Machine-learning estimates, not calculations

[ML-DFT-HSE06] molybdenite (MoS₂) in No. 194, (Sn_{Mo}–Niᵢ) defect complex: association energy (EF at the CBM, energy cost of separating the pair) = 0.47 eV
[surrogate DFT-HSE06] monoclinic HfO2 in P21/c, W on Hf's site next to W on Hf's site: association energy (neutral defects, energy cost of separating the pair) = 0.17 eV
[ML-estimated DFT-HSE06] HfZrO4 in Pc, Ca on Hf's site next to Na on Hf's site, an ordered alloy (remark: shallow levels aren't counted): (5-/3-) thermodynamic transition level above the valence band edge = 2.07 eV
[estimated DFT-HSE06] monoclinic ZrO₂, (N_{O}–V_{Zr}) defect complex (remark: shallow levels aren't counted): (1+/3+) thermodynamic transition level above the valence band edge = 1.99 eV
[ML-estimated DFT-HSE06] zinc-blende ZnS in F-43m, Si on S's site next to a vacancy of S: association energy (Si_{S} (q = -1) + V_{S} (q = +2) -> (Si_{S}-V_{S}) (q = +1), energy cost of separating the pair) = 1.14 eV
[ML-predicted DFT-HSE06] alpha-quartz SiO₂ in No. 154, (Cuᵢ–Liᵢ) defect complex (remark: shallow levels aren't counted): (0/2+) thermodynamic transition level above the valence band edge = 4.38 eV
[estimated DFT-HSE06] AlN, (Ge_{Al}–W_{Al}) defect complex: association energy (Ge_{Al} (q = +1) + W_{Al} (q = 0) -> (Ge_{Al}-W_{Al}) (q = +1), energy cost of separating the pair) = 0.06 eV
[ML-predicted DFT-r2SCAN] GeO2 in P3121, W migration by the interstitial mechanism, α-quartz, charge +4: migration barrier = 1.7 eV
[ML-estimated DFT-HSE06] beta-Si₃N₄ in No. 176, (Ga_{Si}–Y_{Si}) defect complex (remark: shallow levels aren't counted): (0/1+) thermodynamic transition level above the valence band edge = 0.15 eV
[ML-predicted DFT-HSE06] CdTe, (Ag_{Cd}–Si_{Cd}) defect complex: association energy (neutral defects, energy cost of separating the pair) = 1.64 eV
[surrogate DFT-HSE06] hexagonal La₂O₃, (V_{La}–Liᵢ) defect complex: association energy (EF at the CBM, energy cost of separating the pair) = 1.24 eV
[surrogate DFT-HSE06] c-BN, (Fᵢ–Hᵢ) defect complex (remark: shallow levels aren't counted): (0/1+) thermodynamic transition level above the valence band edge = 0.28 eV
[surrogate DFT-HSE06] bixbyite In₂O₃, interstitial H diffusion, charge state -1: migration barrier = 1.44 eV
[ML-estimated DFT-r2SCAN] bixbyite Y₂O₃, interstitial B diffusion, charge state -1: migration barrier = 1.83 eV
[ML-estimated DFT-HSE06] ZnTe, (Clᵢ–Coᵢ) defect complex (remark: shallow levels aren't counted): (0/2+) thermodynamic transition level above the valence band edge = 0.19 eV
[ML-estimated DFT-HSE06] bixbyite Sc₂O₃, (Ge_{Sc}–Clᵢ) defect complex: association energy (EF at the CBM, energy cost of separating the pair) = 0.09 eV